Output of a DFT surrogate for possibly hypothetical materials:

Ta(110) on Ga2O3(100) (β-gallia structure) / ML-r2SCAN+rVV10 (remark: this method failed a lab check) / work of separation: 2.00 J/m²